Estimated by a model fitted to DFT

o-HfO$_{2}$ (Pca2$_{1}$, no. 29), defect pair of tungsten on the hafnium site and interstitial vanadium | ML-predicted HSE06 (remark: shallow levels aren't counted) | transition level above valence band (+5/+4) 2.25 eV
alpha-Al2O3 (R-3c), Si on Al's site next to Ta on Al's site | estimated HSE06 (remark: shallow levels aren't counted) | transition level above valence band (+1/0) 6.14 eV